Approximate values from a learned model for real and hypothetical materials

crystal	space group	system	theory	remark	result
LaInO$_{3}$ (100) with a NaCl (100) overlayer	-	-	ML-r2SCAN+rVV10 with HSE06 band edges	-	valence band offset (NaCl relative to LaInO$_{3}$) -1.20 eV
MoSi$_{2}$ (001) deposited on MgSb$_{2}$O$_{6}$ (001)	-	-	ML-r2SCAN+rVV10 with HSE06 band edges	this method failed a lab check	Schottky barrier Φ$_{n}$ 0.19 eV
V3Rh on SiGe(001)	-	-	ML-r2SCAN with HSE06 band edges	this method failed a lab check	Schottky barrier Φ$_{n}$ 0.68 eV
cubic Zr$_{6}$Li$_{16}$Ge$_{7}$	#225	-	ML-r2SCAN	-	intrinsic resistivity at 300 K 74 uOhm cm
SrGa2GeS6	P-1	-	ML-r2SCAN+rVV10	-	modulus of elasticity in shear 19.1 GPa
BaSnO$_{3}$ (100) with a LiCl (100) overlayer, fit 3	-	-	ML-r2SCAN+rVV10 with HSE06 band edges	-	valence band offset (LiCl relative to BaSnO$_{3}$) -0.20 eV
orthorhombic DyTaO$_{4}$ (dysprosium orthotantalate)	#52	aluminum at an interstitial site (Al$_{\mathrm{i}}$)	an ML model of the study of a defect (r2SCAN, against HSE06's band edges, with one trapped carrier's self-interaction removed)	further charges may be stable	E$_{f}$(defect) at E$_{F}$ = (E$_{V}$ + E$_{C}$)/2 for the most favorable chemical potentials -0.96 eV
K2LiMnAs2	Ibam	(010) surface	ML-r2SCAN	-	work function φ 1.61 eV